Learned estimates of DFT results for real and hypothetical materials

We ran ML-r2SCAN+rVV10 on Pnma Ni2Si(100) on P-4m2 AlInP2(112) [zincblende (110)] (remark: this method failed a lab check) and found that its separation work is 2.31 J m⁻².

We ran ML-DFT-r2SCAN on the Nb₃Lu–amorphous SiO₂ interface (remark: a learned potential made the glass) and found that its unrelaxed work of separation is 2.76 J m⁻².